Machine-learning estimates, not calculations

Formula  Symmetry  Case  Method  Remark  Result
monoclinic HfO2  -  B on Hf's site next to interstitial Cu  ML-predicted HSE06  shallow levels aren't counted  energy of the +2/+1 transition above the valence band top 0.88 eV
θ-Al2O3  -  complex of a calcium atom occupying an aluminum site and gallium at an aluminum site  ML-estimated HSE06  shallow levels aren't counted  transition level for 0/-1 relative to the VBM 0.9 eV
4H-SiC  P63mc  nearest-neighbor pair of a missing Si atom and a Si atom occupying a C site  surrogate HSE06  shallow levels aren't counted  transition level for +3/+2 relative to the VBM 0.02 eV
α-quartz SiO2  -  substitutional Ga on the Si site in the first coordination shell of substitutional Be on the Si site  surrogate HSE06  shallow levels aren't counted  thermodynamic charge transition level (+1/0) from the valence band 0.27 eV